{"compound": "Ta3V3Cr6BC4", "space_group": "P4/mmm", "method": "ML-r2SCAN meta-GGA", "plasma frequency [eV]": 2.73}
{"compound": "lanthanum scandium nickel oxide La2ScNiO", "space_group": "P4/mmm", "method": "ML-r2SCAN meta-GGA", "plasma frequency [eV]": 3.60}
{"compound": "Ba13Al13Zn9Rh6 intermetallic", "space_group": "P1", "method": "ML-r2SCAN meta-GGA", "plasma frequency [eV]": 1.82}
{"compound": "hafnium palladium copper phosphide Hf4PdCuP2", "space_group": "Pm", "method": "ML-r2SCAN meta-GGA", "plasma frequency [eV]": 3.24}
{"compound": "SnPu2PN5", "space_group": "I4/mcm", "method": "ML-r2SCAN meta-GGA", "plasma frequency [eV]": 0.51}
{"compound": "Ba3AgZn3 intermetallic", "space_group": "C2/m", "method": "ML-r2SCAN meta-GGA", "plasma frequency [eV]": 2.33}
{"compound": "ordered CeAl0.5Ga0.5Pd2", "space_group": "Pnma", "method": "ML-r2SCAN meta-GGA", "plasma frequency [eV]": 2.44}
{"compound": "niobium cobalt silicide NbCo6Si6", "space_group": "Immm", "method": "ML-r2SCAN meta-GGA", "plasma frequency [eV]": 2.90}
{"compound": "Ba2Mg9AlNi2SnPd", "space_group": "R-3m", "method": "ML-r2SCAN meta-GGA", "plasma frequency [eV]": 2.95}
{"compound": "Fe6Ga intermetallic", "space_group": "R-3m", "method": "ML-r2SCAN meta-GGA", "plasma frequency [eV]": 5.33}
{"compound": "Ba2Ni5Sn4 intermetallic", "space_group": "C2/m", "method": "ML-r2SCAN meta-GGA", "plasma frequency [eV]": 2.93}
{"compound": "L12 Co3Pd", "method": "ML-r2SCAN meta-GGA", "plasma frequency [eV]": 6.84}
{"compound": "LiMn11Al6", "space_group": "Pnnm", "method": "ML-r2SCAN meta-GGA", "plasma frequency [eV]": 1.90}
{"compound": "Eu6RhW intermetallic", "space_group": "P-31c", "method": "ML-r2SCAN meta-GGA", "plasma frequency [eV]": 1.38}
{"compound": "RuNi8Cu2 intermetallic", "space_group": "C2/m", "method": "ML-r2SCAN meta-GGA", "plasma frequency [eV]": 4.00}
{"compound": "La6CoNiIn2 intermetallic", "space_group": "P-1", "method": "ML-r2SCAN meta-GGA", "plasma frequency [eV]": 2.32}
{"compound": "LaAuAl4Si2", "space_group": "R-3m", "method": "ML-r2SCAN meta-GGA", "plasma frequency [eV]": 3.71}
{"compound": "Zr3Ni5 intermetallic", "space_group": "P4/mmm", "method": "ML-r2SCAN meta-GGA", "plasma frequency [eV]": 3.73}
{"compound": "Sr2Pt2Zr3Sn intermetallic", "space_group": "Cm", "method": "ML-r2SCAN meta-GGA", "plasma frequency [eV]": 2.32}
{"compound": "Sc3SbS2", "space_group": "P-3m1", "method": "ML-r2SCAN meta-GGA", "plasma frequency [eV]": 3.58}
{"compound": "yttrium silver silicide Y2Ag6Si", "space_group": "Fm-3m", "method": "ML-r2SCAN meta-GGA", "plasma frequency [eV]": 4.30}
{"compound": "thorium beryllium boride ThBeB3", "space_group": "Pmn21", "method": "ML-r2SCAN meta-GGA", "plasma frequency [eV]": 3.16}
{"compound": "Cr5B2As", "space_group": "Immm", "method": "ML-r2SCAN meta-GGA", "plasma frequency [eV]": 2.13}
{"compound": "Ba3Zn9Te2Pt7Rh", "space_group": "R3m", "method": "ML-r2SCAN meta-GGA", "plasma frequency [eV]": 3.20}
{"compound": "Cs15O4Te3", "space_group": "P1", "method": "ML-r²SCAN+rVV10", "plasma frequency [eV]": 0.48}
{"compound": "Y5ZrNiPd16Rh", "space_group": "I222", "method": "ML-r2SCAN meta-GGA", "plasma frequency [eV]": 2.74}
{"compound": "tantalum niobium technetium carbide Ta2Nb2TcC5", "space_group": "P2/m", "method": "ML-r2SCAN meta-GGA", "plasma frequency [eV]": 4.77}
{"compound": "ScRuZr4 intermetallic", "space_group": "Cmmm", "method": "ML-r2SCAN meta-GGA", "plasma frequency [eV]": 3.36}
{"compound": "Nb2ReRuAu2 intermetallic", "space_group": "Pmma", "method": "ML-r2SCAN meta-GGA", "plasma frequency [eV]": 3.91}
{"compound": "copper arsenide Cu3As4", "space_group": "R-3m", "method": "ML-r²SCAN, from the Fermi surface", "mean plasma frequency [eV]": 6.82}
{"compound": "LiInGe3", "space_group": "I-4", "method": "ML-r2SCAN meta-GGA", "plasma frequency [eV]": 1.30}
{"compound": "TiAgCu intermetallic", "space_group": "P4/nmm", "method": "ML-r2SCAN meta-GGA", "plasma frequency [eV]": 3.81}